Rough figures, taken from calculations and perturbed at random

Task: estimate the approximate HSE result for the O_C–V_Si center in 3C-carborundum (remark: v_Si can rearrange into a lower defect).
Answer: Eb (O_C^{×} + V_Si′ -> (O_C-V_Si)′, > 0 is attractive) 4.39 eV

Q: What does approximate HSE give for the S_O–Sr_Hf center in monoclinic hafnium dioxide (remark: the host may rearrange around Sr_Hf(0))?
A: The Eb (neutral pair from neutral constituents, > 0 is attractive) is 3.57 eV.

Task: estimate the approximate HSE result for the V_Hf–H_i center in ordered Hf0.5Zr0.5O2 (Pc, No. 7) (ordered alloy) (remark: the host may rearrange around v_Hf–H_i(0); the host may rearrange around v_Hf(-1); v_Hf can rearrange into a lower defect).
Answer: Eb (V_Hf′ + H_i^{•} -> (V_Hf-H_i)^{×}, > 0 is attractive) 2.14 eV

Task: estimate the approximate HSE result for the C_O–Si_Al center in alpha-aluminium oxide (R-3c, No. 167).
Answer: Eb (C_O^{×} + Si_Al^{•} -> (C_O-Si_Al)^{•}, > 0 is attractive) 0 eV

Task: estimate the approximate HSE result for Zn on Ga's site next to interstitial Ga in wurtzite GaN (P63mc) (remark: Zn_Ga–Ga_i(0) has rearranged away from the named sites).
Answer: Eb (neutral pair from neutral constituents, > 0 is attractive) 3.76 eV

Task: estimate the approximate HSE result for the V_Ga–V_O center in indium gallium zinc oxide (InGaZnO4) (P2/m, No. 10) (ordered alloy) (remark: the host may rearrange around v_Ga(0); v_Ga can rearrange into a lower defect).
Answer: Eb (neutral pair from neutral constituents, > 0 is attractive) 3.58 eV